## a-Ga2O3-GeO2-ZnO-WO3 (26.6 mol% Ga2O3, 22.8 mol% ZnO and 12.7 mol% WO3, balance GeO2)
ML-r²SCAN with HSE06's shift results
remark: a learned potential made the glass; this method failed a lab check
estimated Tauc band gap: 4.03 eV

## a-Al0.37Si0.33Sc0.3OxNy (N/(N+O) = 0.13)
ML-r²SCAN with HSE06's shift results
remark: a learned potential made the glass; this method failed a lab check
estimated Tauc band gap: 5.12 eV

## amorphous Si63Ni37 oxide
ML-r²SCAN with HSE06's shift results
remark: a learned potential made the glass; this method failed a lab check
estimated Tauc band gap: 5.09 eV

## a-Si0.61Al0.33Y0.06OxNy (N/(N+O) = 0.23)
ML-r²SCAN with HSE06's shift results
remark: a learned potential made the glass; this method failed a lab check
estimated Tauc band gap: 5.48 eV

## a-W35Si34Pb16P15
ML-r²SCAN with HSE06's shift results
remark: a learned potential made the glass; this method failed a lab check
estimated Tauc band gap: 1.88 eV

## a-TiO2-Sc2O3-Al2O3-Ta2O5 (17.5 mol% Sc2O3, 15.3 mol% Al2O3 and 13.1 mol% Ta2O5, balance TiO2)
ML-r²SCAN with HSE06's shift results
remark: a learned potential made the glass; this method failed a lab check
estimated Tauc band gap: 4.34 eV

## a-HfO2-Al2O3-ZrO2 (19.9 mol% ZrO2 and 17 mol% Al2O3, balance HfO2)
ML-r²SCAN with HSE06's shift results
remark: a learned potential made the glass; this method failed a lab check
estimated Tauc band gap: 5.44 eV

## a-Te87S11As2
ML-r²SCAN with HSE06's shift results
remark: a learned potential made the glass; this method failed a lab check
estimated Tauc band gap: 0.49 eV

## a-Ga49S33Y18
ML-r²SCAN with HSE06's shift results
remark: a learned potential made the glass; this method failed a lab check
estimated Tauc band gap: 1.81 eV

## a-Al0.81Si0.19OxNy (N/(N+O) = 0.22)
ML-r²SCAN with HSE06's shift results
remark: a learned potential made the glass; this method failed a lab check
estimated Tauc band gap: 5.11 eV

## a-S52Te44Sn4
ML-r²SCAN with HSE06's shift results
remark: a learned potential made the glass; this method failed a lab check
estimated Tauc band gap: 0.78 eV

## a-Zr0.4Ti0.35Te0.25O2
ML-r²SCAN with HSE06's shift results
remark: a learned potential made the glass; this method failed a lab check
estimated Tauc band gap: 3.94 eV

## amorphous Al59Si41 oxynitride with 11% N
ML-r²SCAN with HSE06's shift results
remark: a learned potential made the glass; this method failed a lab check
estimated Tauc band gap: 5.76 eV

## a-B2O3-MgO-CaO (26 mol% MgO and 21.4 mol% CaO, balance B2O3)
ML-r²SCAN with HSE06's shift results
remark: a learned potential made the glass; this method failed a lab check
estimated Tauc band gap: 6.99 eV

## a-La0.51B0.49O1.5
ML-r²SCAN with HSE06's shift results
remark: a learned potential made the glass; this method failed a lab check
estimated Tauc band gap: 6.05 eV

## amorphous Bi50Si26La17In7 oxide
ML-r²SCAN with HSE06's shift results
remark: a learned potential made the glass; this method failed a lab check
estimated Tauc band gap: 3.66 eV